Approximate values: calculated results with some random noise added.

Next is the 2D heterostructure MoSSe/WSSe (remark: this method failed a lab check: barrier for holes), where approximate r²SCAN+rVV10 with HSE06 band edges puts the valence band offset of the bottom layer with respect to the top layer at 0.54 eV.
Checked the approximate r²SCAN+rVV10 with HSE06 band edges valence band offset of the bottom layer with respect to the top layer for the 2D heterostructure MoTeS/MoS2 (remark: this method failed a lab check: barrier for holes) and got 0.00 eV.
The value we adopt for the approximate r²SCAN+rVV10 with HSE06 band edges valence band offset of the bottom layer with respect to the top layer of PbI2 on ZrNI (remark: this method failed a lab check: barrier for holes) is 1.43 eV.
Entry for HfSeS on PtSSe (remark: this method failed a lab check: barrier for holes): approximate r²SCAN+rVV10 with HSE06 band edges valence band offset of the bottom layer with respect to the top layer = 0.2 eV.
Approximate r²SCAN+rVV10 with HSE06 band edges predicts the valence band offset of the bottom layer with respect to the top layer for the 2D heterostructure SnS/PbBi2Te4 (remark: this method failed a lab check: barrier for holes) to be -0.8 eV.
With the approximate r²SCAN+rVV10 with HSE06 band edges functional, the valence band offset of the bottom layer with respect to the top layer for In2Se3-tet on PbBi2Te4 (remark: this method failed a lab check: barrier for holes) works out to -0.22 eV.
Entry for WSeS on Mo0.75W0.25S2 (remark: this method failed a lab check: barrier for holes): approximate r²SCAN+rVV10 with HSE06 band edges valence band offset of the bottom layer with respect to the top layer = -0.34 eV.
With exchange and correlation described by approximate r²SCAN+rVV10 with HSE06 band edges, the valence band offset of the bottom layer with respect to the top layer for the 2D heterostructure GaS/WSe2 (remark: this method failed a lab check: barrier for holes) is about 1.74 eV.
Approximate r²SCAN+rVV10 with HSE06 band edges puts the valence band offset of the bottom layer with respect to the top layer for the 2D heterostructure ZrSSe/PtSe2 (remark: this method failed a lab check: barrier for holes) at 0.12 eV.
For the 2D heterostructure PtSeTe/WSi2N4 (remark: this method failed a lab check: barrier for holes), approximate r²SCAN+rVV10 with HSE06 band edges gives the valence band offset of the bottom layer with respect to the top layer as -1.03 eV.
For the 2D heterostructure MoTeS/PtSSe (remark: this method failed a lab check: barrier for holes), the valence band offset of the bottom layer with respect to the top layer at the approximate r²SCAN+rVV10 with HSE06 band edges level of theory is about 0.60 eV.
Approximate r²SCAN+rVV10 with HSE06 band edges | the 2D heterostructure Mo0.25W0.75S2/PtS2 (remark: this method failed a lab check: barrier for holes) | valence band offset of the bottom layer with respect to the top layer | about -1.0 eV
Approximate r²SCAN+rVV10 with HSE06 band edges puts the valence band offset of the bottom layer with respect to the top layer for the 2D heterostructure LaOCl/arsenene (remark: this method failed a lab check: barrier for holes) at about 2.31 eV.
Entry for the 2D heterostructure PdSe2/MoTeS (remark: this method failed a lab check: barrier for holes): approximate r²SCAN+rVV10 with HSE06 band edges valence band offset of the bottom layer with respect to the top layer = about -0.05 eV.
For the valence band offset of the bottom layer with respect to the top layer for the 2D heterostructure GaGeTe/InSe (remark: this method failed a lab check: barrier for holes), the approximate r²SCAN+rVV10 with HSE06 band edges value is about -0.87 eV.
Question: For the 2D heterostructure phosphorene/TiNBr (remark: unreliable, as it has next to no gap; this method failed a lab check: barrier for holes), what is the valence band offset of the bottom layer with respect to the top layer in approximate r²SCAN+rVV10 with HSE06 band edges? Answer: about -1.1 eV.
